ML-PBEsol gives tetragonal Ru4EuB4 (space group I41/acd) a bulk modulus B of 253 GPa.

ML-r²SCAN+rVV10 gives monoclinic AlSnF7 (space group P21/c) a bulk modulus B of 58 GPa.